Machine-learning estimates, not calculations

Task: estimate the surrogate r2SCAN+rVV10 result for tetragonal MoO2 (100) on a RbI (110) substrate (remark: this method failed a lab check: work of separation).
Answer: work of separation 0.29 J/m²

Task: estimate the surrogate r2SCAN+rVV10 result for Li (110) on a RuAs2 (101) substrate (remark: this method failed a lab check: work of separation).
Answer: work of separation 2.31 J/m²

Q: What does surrogate r2SCAN+rVV10 give for Mg (0001) on a CuScO2 (10-10) substrate (remark: this method failed a lab check: work of separation)?
A: The work of separation is 0.96 J/m².

Q: What does surrogate r2SCAN+rVV10 give for CoAl (110) on SnO2 (101) (remark: this method failed a lab check: a work of adhesion's change between two substrates)?
A: The work of separation is 2.71 J/m².

Q: What does surrogate r2SCAN+rVV10 give for Ta5Si3 (110) on a Ca3BiN (110) substrate (remark: this method failed a lab check: work of separation)?
A: The work of separation is 2.12 J/m².

Task: estimate the surrogate r2SCAN+rVV10 result for SrHg (111) on a LaRhO3 (110) substrate (remark: this method failed a lab check: work of separation).
Answer: work of separation 2.66 J/m²

Task: estimate the surrogate r2SCAN+rVV10 result for Ni3S2 (10-11) on a NbRh3 (110) substrate.
Answer: work of separation 2.83 J/m²

Task: estimate the surrogate r2SCAN+rVV10 result for Mo (100) on a ZrPtGe (101) substrate.
Answer: work of separation 4.18 J/m²